Ga3 In4 Nd1 O12 (R32)
functional: ML-r2SCAN
maximum longitudinal piezoelectric voltage coefficient g_33*: 27 mV m/N

RbK2AsO4 (I-42m)
functional: ML-r2SCAN shifted to the HSE06 gap
real part of the refractive index at 589 nm with the electric field perpendicular to c: 1.61

Au1 Ca1 Ga1 Mg1 (Cmc21)
functional: ML-r2SCAN
real part of the dielectric function at 633 nm: -1.7

Br4 Li2 Ni1 (Cmmm)
functional: ML-r2SCAN+U shifted to the HSE06 gap
long-wavelength index of refraction: 1.90

Cl2 S1 Sr2 (P-43m)
functional: ML-r2SCAN+rVV10 and r2SCAN
maximum longitudinal piezoelectric voltage coefficient g_33*: 185 mV m/N

Ga3 Hf1 La1 (P63/mmc)
functional: ML-r2SCAN
imaginary dielectric function ε_2 (interband only) at 0.5 eV: 36.4

Cs2 Se3 Te1 Zn1 (P1)
functional: ML-r2SCAN+rVV10 and r2SCAN
electron-polaron binding energy E_b: 50 meV

P4 Si3 (P-43m)
functional: ML-r2SCAN
average energy of the polar longitudinal-optic modes: 56.5 meV

Na2 Se4 Sr1 Th1 (P2/m)
functional: ML-r2SCAN+rVV10
energy offset of the second conduction band from the first: 0.80 eV

Er1 Li1 S2(10-11) surface (R-3m), from the bulk band edges
functional: ML-HSE06
remark: 4f levels left out
CBM depth below vacuum: 3.12 eV

Ba3 Bi1 Br3 (Pm-3m)
functional: ML-r2SCAN shifted to the HSE06 gap + spin-orbit coupling
long-wavelength index of refraction: 2.34

amorphous Fe74B8Co10Si8
functional: ML-r2SCAN
remark: a learned potential made the glass
bond length averaged over all bonds: 2.532 Å

Al2CoCuF12 (F-43m)
functional: ML-r2SCAN
E_g (r2SCAN, no SOC): 1.08 eV

Ce2 Cs2 S6 U1 (C2/m), evaluated at temperature T = 300 K
functional: ML-r2SCAN+rVV10
heat-capacity-weighted anharmonic linewidth (% of frequency): 2.07

Hf5 Ni4 (P41212)
functional: ML-r2SCAN
C12: 128 GPa

Ge1 O6 Te1 Zn1(10-12) surface (P-31c), from the bulk band edges
functional: ML-r2SCAN
CBM depth below vacuum: 5.70 eV

C2H9AgLi2O2 (P21/c)
functional: ML-r2SCAN + spin-orbit coupling
valence-band spin splitting Δ_v: 0.00 meV

fluorite ThO2(110) deposited on tetragonal Cu2HgGeS4(001)
functional: ML-r2SCAN+rVV10
interfacial dipole energy: -1.42 eV

Gd5 Mg3 (I4/mcm)
functional: ML-r2SCAN
C66: 24.8 GPa

Ga1 O6 Rh1 W1 (Pc)
functional: ML-HSE06
normal-incidence reflectance below the band gap: 0.178

Cu3 Ni2 Zr1 (Imm2)
functional: ML-r2SCAN
magnetization M: 0.000 μ_B/atom

CsSrTlF6 (P312)
functional: ML-r2SCAN
electron m* (∥ c): 1.15 m_0

Fe1 Nb2 O3 (P4/mmm)
functional: ML-r2SCAN
magnon bandwidth W: 143 meV

Ag2 Ca1 Sb1 Zn1 (Imm2)
functional: ML-r2SCAN
real part of the dielectric function at 633 nm: 5.7